{"formula": "Ti11N12", "sg": "P-1", "case": "neutral N vacancy, N-rich", "xc": "ML-DFT-r2SCAN", "ΔEf [eV]": 2.89}
{"formula": "FeTi2", "sg": "P21/c", "case": "neutral Ti vacancy, Ti-rich", "xc": "ML-DFT-r2SCAN", "ΔEf [eV]": 2.37}
{"formula": "BaAl2GeSe6", "sg": "P1", "case": "neutral vacancy on the selenium sublattice (V_Se), Se-rich", "xc": "ML-DFT-r2SCAN", "ΔEf [eV]": 1.70}
{"formula": "Mg3GaRu2", "sg": "Pmmm", "case": "neutral Mg vacancy, Mg-rich", "xc": "ML-DFT-r2SCAN", "ΔEf [eV]": 1.75}
{"formula": "Ba3Sr6Cu2Ag6Pt", "sg": "Immm", "case": "neutral vacancy on the strontium sublattice (V_Sr), Sr-rich", "xc": "ML-DFT-r2SCAN", "ΔEf [eV]": 1.38}
{"formula": "La8RhPd5", "sg": "P4/mbm", "case": "neutral Rh vacancy, Rh-rich", "xc": "ML-DFT-r2SCAN", "ΔEf [eV]": 2.09}
{"formula": "Ca4SiC3", "sg": "P6_3/mmc", "case": "neutral vacancy on the carbon sublattice (V_C), C-rich", "xc": "ML-DFT-r2SCAN", "ΔEf [eV]": 1.06}
{"formula": "DyLiO2", "sg": "R-3m", "case": "neutral vacancy on the oxygen sublattice (V_O), O-rich", "xc": "ML-DFT-r2SCAN", "ΔEf [eV]": 7.14}
{"formula": "LiMg2InS4", "sg": "I-42m", "case": "neutral vacancy on the sulfur sublattice (V_S), S-rich", "xc": "ML-DFT-r2SCAN", "ΔEf [eV]": 3.18}
{"formula": "Mo3Bi", "sg": "Pmma", "case": "neutral vacancy on the molybdenum sublattice (V_Mo), Mo-rich", "xc": "ML-DFT-r2SCAN", "ΔEf [eV]": 1.38}
{"formula": "Sr3SeF3", "sg": "R-3", "case": "neutral vacancy on the strontium sublattice (V_Sr), Sr-rich", "xc": "ML-DFT-r2SCAN", "ΔEf [eV]": 1.71}
{"formula": "Cs2ZrGe3O9", "sg": "P6_3/m", "case": "neutral vacancy on the oxygen sublattice (V_O), O-rich", "xc": "ML-DFT-HSE06", "ΔEf [eV]": 3.47}
{"formula": "Ce2Zn6Ge3", "sg": "Im-3m", "case": "neutral vacancy on the zinc sublattice (V_Zn), Zn-rich", "xc": "ML-DFT-r2SCAN", "ΔEf [eV]": 0.35}
{"formula": "Ag2ZnSiSe3S", "sg": "Pc", "case": "neutral vacancy on the sulfur sublattice (V_S), S-rich", "xc": "ML-DFT-r2SCAN", "ΔEf [eV]": 2.49}
{"formula": "Zn2SSe", "sg": "Cm", "case": "neutral vacancy on the zinc sublattice (V_Zn), Zn-rich", "xc": "ML-r²SCAN+rVV10", "ΔEf [eV]": 3.95}
{"formula": "Cu2Se", "sg": "P-3m1", "case": "neutral vacancy on the copper sublattice (V_Cu), Cu-rich", "xc": "ML-DFT-r2SCAN", "ΔEf [eV]": -0.45}
{"formula": "LiBaB3S6", "sg": "P4_2/mcm", "case": "neutral vacancy on the lithium sublattice (V_Li), Li-rich", "xc": "ML-DFT-r2SCAN", "ΔEf [eV]": 3.74}
{"formula": "C6H8N2", "sg": "P2_1/c", "case": "neutral vacancy on the nitrogen sublattice (V_N), N-rich", "xc": "ML-DFT-r2SCAN", "ΔEf [eV]": 1.88}
{"formula": "V2Co3Ge", "sg": "P-3m1", "case": "neutral vacancy on the cobalt sublattice (v_Co), Co-rich", "xc": "ML-DFT-r2SCAN", "ΔEf [eV]": 1.08}
{"formula": "Nb2IrF6", "sg": "P4_2/mnm", "case": "neutral vacancy on the niobium sublattice (V_Nb), Nb-rich", "xc": "ML-DFT-r2SCAN", "ΔEf [eV]": 2.02}
{"formula": "NiPtZn2", "sg": "P4/mmm", "case": "neutral vacancy on the nickel sublattice (V_Ni), Ni-rich", "xc": "ML-DFT-r2SCAN", "ΔEf [eV]": 0.84}
{"formula": "Mo6CuZn3N2", "sg": "R32", "case": "neutral vacancy on the nitrogen sublattice (V_N), N-rich", "xc": "ML-DFT-r2SCAN", "ΔEf [eV]": 1.72}
{"formula": "Mg3Cu4Ge2", "sg": "P-62m", "case": "neutral vacancy on the magnesium sublattice (V_Mg), Mg-rich", "xc": "ML-DFT-r2SCAN", "ΔEf [eV]": 1.36}
{"formula": "SrMnS2", "sg": "Cmcm", "case": "neutral vacancy on the strontium sublattice (V_Sr), Sr-rich", "xc": "ML-DFT-r2SCAN", "ΔEf [eV]": 6.01}
{"formula": "Tm6HgO4", "sg": "Cmcm", "case": "neutral vacancy on the oxygen sublattice (V_O), O-rich", "xc": "ML-r²SCAN+rVV10", "ΔEf [eV]": 6.47}
{"formula": "Sr2O3", "sg": "C2/c", "case": "neutral vacancy on the oxygen sublattice (V_O), O-rich", "xc": "ML-r²SCAN+U", "ΔEf [eV]": 1.06}
{"formula": "NiSb2O4", "sg": "P4_2/mbc", "case": "neutral vacancy on the oxygen sublattice (V_O), O-rich", "xc": "ML-DFT-r2SCAN", "ΔEf [eV]": 3.74}
{"formula": "ScTiCu2Pt4", "sg": "C2/m", "case": "neutral vacancy on the copper sublattice (V_Cu), Cu-rich", "xc": "ML-DFT-r2SCAN", "ΔEf [eV]": 1.04}
{"formula": "Na5Sc3Se4", "sg": "P-3m1", "case": "neutral vacancy on the scandium sublattice (V_Sc), Sc-rich", "xc": "ML-r²SCAN+rVV10", "ΔEf [eV]": 1.38}
{"formula": "BaHfS3", "sg": "P4/mbm", "case": "neutral vacancy on the sulfur sublattice (V_S), S-rich", "xc": "ML-r²SCANh", "ΔEf [eV]": 3.15}
{"formula": "Ba2GaAsN", "sg": "P2_1/m", "case": "neutral vacancy on the barium sublattice (V_Ba), Ba-rich", "xc": "ML-DFT-r2SCAN", "ΔEf [eV]": 2.23}
{"formula": "Mn2CrSbS6", "sg": "C2/m", "case": "neutral S vacancy, S-rich", "xc": "ML-r²SCAN+rVV10", "ΔEf [eV]": 1.53}